These calculated values have been blurred a little, so none is exact.

Next is rhombohedral IrF₃(101̄4) on top of rhombohedral BaGeF₆(011̄2), where approximate r²SCAN+rVV10 with HSE06 band edges puts the valence offset (film less substrate) at about 4.72 eV.
If you need the valence offset (film less substrate) for trigonal SiO₂(011̄1) on top of orthorhombic ScAlN₂(110) [wurtzite (10-10)], approximate r²SCAN+rVV10 with HSE06 band edges gives about -3.36 eV.
Evaluating the valence offset (film less substrate) for R-3m RbPrSe2(0001) on C2/c ZrMo2O8(20-1) (remark: 4f levels left out) with approximate r²SCAN+rVV10 with HSE06 band edges gives about 4.0 eV.
If you need the valence offset (film less substrate) for monoclinic Ta₂O₅(100) on top of wurtzite-derived Zn₂PN₃(100), approximate r²SCAN+rVV10 with HSE06 band edges gives about -1.07 eV.
For the valence offset (film less substrate) of α-SeO₂(100) on top of monoclinic Ta₂O₅(100), approximate r²SCAN+rVV10 with HSE06 band edges yields about -1.52 eV.
The approximate r²SCAN+rVV10 with HSE06 band edges functional places the valence offset (film less substrate) for orthorhombic LaYO₃(100) on top of half-Heusler NbFeSb(110) at about -3.30 eV.
Using approximate r²SCAN+rVV10 with HSE06 band edges, we find that the valence offset (film less substrate) for R3m BaTiO3(11-20) on P41212 MgAs4(100) is -3.51 eV.
The short answer is that the approximate r²SCAN+rVV10 with HSE06 band edges valence offset (film less substrate) for tetragonal SnO₂(110) on top of cubic AlP(110) is -1.6 eV.
[approximate r²SCAN+rVV10 with HSE06 band edges] The valence offset (film less substrate) for hexagonal BN(0001) on top of hexagonal Na₃Sb(0001) is about -3.92 eV.
When cubic Ge(111) on top of InSe(0001) [P6₃/mmc] is treated with approximate r²SCAN+rVV10 with HSE06 band edges, the valence offset (film less substrate) is about 1.11 eV.
Density functional theory with approximate r²SCAN+rVV10 with HSE06 band edges puts the valence offset (film less substrate) for Pnma TaVO5(100) on Pmc21 AlInN2(110) [wurtzite (10-10)] at about -3.0 eV.
With exchange and correlation described by approximate r²SCAN+rVV10 with HSE06 band edges, the valence offset (film less substrate) for orthorhombic SrBi₂Ta₂O₉(110) on top of hexagonal WS₂(0001) is about -2.30 eV.
Approximate r²SCAN+rVV10 with HSE06 band edges predicts the valence offset (film less substrate) for cubic CuI(110) on top of trigonal SiO₂(011̄1) to be about 3.09 eV.
Note that the approximate r²SCAN+rVV10 with HSE06 band edges valence offset (film less substrate) for cubic Rb₂PtCl₆(110) on top of cubic RbAu(110) is -1.7 eV.
